# Machine-learning estimates for real and hypothetical materials (not simulated directly)

When amorphous Zr56Pb44 oxide is calculated with ML-r2SCAN with HSE06's shift (remark: a learned potential made the glass; this method failed a lab check), the predicted E_g (Tauc) is 3.29 eV. When non-crystalline Sc₀.₄₈Al₀.₄₁Si₀.₁₁O₀.₆₂₂N₀.₆₂₂ is calculated with ML-r2SCAN with HSE06's shift (remark: a learned potential made the glass; this method failed a lab check), the predicted E_g (Tauc) is 3.94 eV. We ran ML-r2SCAN with HSE06's shift on non-crystalline Zr₆Te₃Se₃₃S₅₈ (remark: a learned potential made the glass; this method failed a lab check) and found that its predicted E_g (Tauc) is 1.66 eV. When non-crystalline 82.4SiO₂·12.9Ga₂O₃·4.7Al₂O₃ is calculated with ML-r2SCAN with HSE06's shift (remark: a learned potential made the glass; this method failed a lab check), the predicted E_g (Tauc) is 5.34 eV. When non-crystalline 65.3Al₂O₃·19.8TiO₂·14.9HfO₂ is calculated with ML-r2SCAN with HSE06's shift (remark: a learned potential made the glass; this method failed a lab check), the predicted E_g (Tauc) is 4.38 eV. When non-crystalline Si₀.₅₄Ca₀.₄₆O₀.₅₀₁N₀.₆₉₂ is calculated with ML-r2SCAN with HSE06's shift (remark: a learned potential made the glass; this method failed a lab check), the predicted E_g (Tauc) is 4.49 eV. When non-crystalline 79ZnO·21ZrO₂ is calculated with ML-r2SCAN with HSE06's shift (remark: a learned potential made the glass; this method failed a lab check), the predicted E_g (Tauc) is 3.14 eV. We ran ML-r2SCAN with HSE06's shift on amorphous B40Al30Ca19Na11 oxide (remark: a learned potential made the glass; this method failed a lab check) and found that its predicted E_g (Tauc) is 6.33 eV. We ran ML-r2SCAN with HSE06's shift on amorphous In61Zr20P19 oxide (remark: a learned potential made the glass; this method failed a lab check) and found that its predicted E_g (Tauc) is 3.53 eV. We ran ML-r2SCAN with HSE06's shift on amorphous Bi68Nb19Te13 oxide (remark: a learned potential made the glass; this method failed a lab check) and found that its predicted E_g (Tauc) is 3.44 eV. When amorphous La58Zr42 oxynitride with 24% N is calculated with ML-r2SCAN with HSE06's shift (remark: a learned potential made the glass; this method failed a lab check), the predicted E_g (Tauc) is 3.42 eV. When non-crystalline Si₀.₅₃La₀.₂₅Ba₀.₂₂O₀.₉₁₆N₀.₄₉₃ is calculated with ML-r2SCAN with HSE06's shift (remark: a learned potential made the glass; this method failed a lab check), the predicted E_g (Tauc) is 4.14 eV.